Neither calculated nor measured, every value below is a machine-learned model's estimate of what the named method would find. Some random noise has been added.

The ML-r²SCAN prediction for the solute segregation energy (energy with the dopant at its preferred interface site less that with it in the semiconductor) of substitutional S on the Si site placed at the Ca (fcc)-on-SiGe(100) interface (remark: an idealized interface) is about -3.6 eV.
When a single Mn interstitial placed at the K (bcc)-on-Si(100) interface (remark: an idealized interface) is treated with ML-r²SCAN, the segregation energy per atom (most stable interface position minus a position inside the semiconductor) is -1.1 eV.
Based on ML-HSE, the interstitial binding energy (relative to the existing neutral cluster and a distant neutral interstitial, positive if bound) for the W_i defect held at a dopant-vacancy complex of composition Bi3V in diamond-cubic Ge (Fd-3m) is estimated at 1.1 eV.
Note that the ML-r²SCAN interfacial segregation energy (energy at the preferred interface site, taking the semiconductor interior as zero) for interstitial Hf at the interface of Si(100) with an overlayer of amorphous ScTaO4 (remark: an idealized interface; a learned potential made the glass) is about -3.11 eV.
Q: What is the ML-HSE E_bind for neutral defects (positive means attraction) for an Al–Fe defect pair (Al_{i}–Fe_{Si}) in zinc-blende SiGe (an ordered alloy)? A: 2.8 eV.
Based on ML-r²SCAN, the solute segregation energy (energy with the dopant at its preferred interface site less that with it in the semiconductor) for the NiGe/Ge(100) heterointerface hosting a single Sb atom replacing Ge (remark: an idealized interface) is estimated at -1.16 eV.
Based on ML-HSE, the interstitial detachment energy (cost of moving the added interstitial far from the cluster, all species neutral) for an interstitial Mn atom attached to the vacancy-centred S3V cluster in Si is estimated at about 1.04 eV.
Next is one H atom in an interstitial position at the interface that SiGe(100) forms with ScRh3 (relaxed from COD 2310176) (remark: an idealized interface), where ML-r²SCAN puts the interface segregation energy at -1.5 eV.
This section concerns a pair made of the Cl interstitial and the Zr interstitial in 2H-WSe2 (P6_3/mmc, No. 194), whose E_b (energy cost of separating the pair) for neutral defects in ML-HSE is 2.23 eV.
The relaxed separation work for ZrN(001) covered first with Ti at an areal density of 9.5 nm^-2 and then with CuZn(110) (remark: this method has passed no lab check, and failed one on pairs that react), according to ML-r2SCAN+rVV10, is 4.0 J/m2.
Note that the ML-HSE pair binding energy (neutral defects, positive means attraction) for an iron-for-molybdenum substitution adjacent to an interstitial tungsten atom in 2H-MoS$_{2}$ is about 2.2 eV.
Going by ML-HSE, the pair binding energy (isolated defects minus complex) for neutral pair from neutral constituents for the S–Au complex (S_i–Au_In) in indium phosphide (InP) should be 0.6 eV.
The ML-HSE value of the interstitial trapping energy (energy before capture minus energy after, neutral charge states throughout) for the complex formed when O at an interstitial site joins the vacancy-centred Sn4V cluster in diamond cubic Si (Fd-3m, no. 227) is about 0.69 eV.
For reference, the ML-r2SCAN+rVV10 separation energy per unit area (after relaxation, impurity kept on the side that minimizes the energy) for the interface between Pd(001) and MgO(110) containing Al at a dose of 1.1e15 cm^-2 (remark: this method failed a lab check: a work of adhesion's change between two substrates) is 1.8 J/m2.
According to ML-r²SCAN, the segregation energy (minimum dopant energy over interface sites minus its energy within the semiconductor) for the Cu interstitial located at the Si(111)/Mo3Ga boundary (remark: an idealized interface) equals -1.83 eV.
